Estimates, from a fitted model

# ML-estimated characteristic Debye temperature [kelvin]; ML-estimated Young modulus [GPa]
ErHgPt 186, 105
GdAgGe0.77Sn0.23 275, 117
LaFeAsO0.99F0.01 318, 112
TaAg4As2 189, 73
Pd0.26Pt0.74 250, 172
Ba2PdGe3 223, 68
Si3Ni5Ge2 441, 190
SiOs4As12 365, 202
YZn2Pd5 307, 153
Co3PH12Br11N4 192, 20.6
PrCd4As12 224, 66
TeRh3 279, 155
SrTa2Rh2 226, 127
MgPdSn 265, 82
PAg2 226, 77
Ce4Pd4S3 211, 82